Predictions of a model fitted to DFT for materials that may not exist (not first-principles results):

[ML-r²SCAN] BaPd2Bi2 (I4/mmm), neutral Ba vacancy, Ba-rich: E_form = 3.66 eV
[ML-r²SCAN] KCu₂B₃O₇(1 1 2̄) (#15), from the bulk band edges: ionisation energy = 5.67 eV
[ML-r2SCAN+rVV10] monolayer PdS2 on Rh(111): unrelaxed work of separation W_sep = 2.08 J/m^2
[ML-HSE] magnesium zinc telluride (MgZn₇Te₈) (#216), Li_{Mg} (remark: further charges may be stable): (0/-) acceptor level above the valence band = 0.07 eV
[ML-r2SCAN+rVV10] cubic Ni₃Ge(110)/orthorhombic CaB₂O₄(001) stack (remark: this method failed a lab check): W_sep = 1.01 J/m^2
[ML-TASK] scandium rhodium oxide (ScRhO₃) (#161): predicted bandgap energy = 1.59 eV
[ML-r2SCAN+rVV10] MgPtGa4 (Cmcm), neutral Ga vacancy, Ga-rich: E_form = 0.69 eV
[ML-r2SCAN+rVV10 with HSE06 band edges] Sb₂O₃(100) with a Rh(111) overlayer: electron Schottky barrier = 1.46 eV
[ML-HSE] Ba₄Os₆O₁₈Cl (#197): predicted bandgap energy = 0.04 eV
[ML-r2SCANh] manganese lead oxide (MnPb₁₅O₃₂) (#81): E_f = -0.98 eV atom⁻¹
[ML-r²SCAN] BaMg6Cu6 (Immm): E_f = -0.01 eV atom⁻¹
[ML-RPBE] IrNi4Ge3 (R-3m), (01-18) surface: energy of hydrogen adsorption with the revised Perdew–Burke–Ernzerhof (RPBE) functional = -0.49 eV